Rh (001)/Al-terminated AlB2 (0001) by ML-r2SCAN+rVV10 (remark: this method failed a lab check) => work of separation 5.12 J/m²
TiAl (101)/TaSi2 (0001) by ML-r2SCAN+rVV10 (remark: this method failed a lab check) => work of separation 4.12 J/m²
Pt (001)/NaTaO3 (010) by ML-r2SCAN+rVV10 (remark: this method failed a lab check) => work of separation 0.81 J/m²
Pb (001)/Mo-terminated Mo3Si (110) by ML-r2SCAN+rVV10 (remark: this method failed a lab check) => work of separation 2.34 J/m²
Cu (001)/KBr (110) by ML-r2SCAN+rVV10 (remark: this method failed a lab check) => work of separation 0.49 J/m²
Sb (0001)/KCl (110) by ML-r2SCAN+rVV10 (remark: this method failed a lab check) => work of separation 0.19 J/m²
RuAl (110)/TaN-terminated Ta2N (10−11) by ML-r2SCAN+rVV10 (remark: this method failed a lab check) => work of separation 3.33 J/m²
Cr(110) on ZnF2(110) (rutile structure) by ML-r2SCAN+rVV10 (remark: this method failed a lab check) => work of separation 1.25 J/m²